Estimates, from a fitted model

# ML-estimated modulus of elasticity [GPa]; ML-estimated thermal conductivity [W/(m K)]; ML-estimated volume per atom [Å³]; ML-estimated Debye temperature [K]; ML-estimated shear modulus [GPa]
Hf4MnSi5: 247 7.0 15.93 394 100
Fe0.92Cr0.08: 208 30.3 11.99 455 80
Tm2Cd3: 84 25.7 24.0 218 32
TaN0.0297C0.9603: 512 54 10.93 592 220
Ba3Se4: 46.0 0.81 32.7 181 17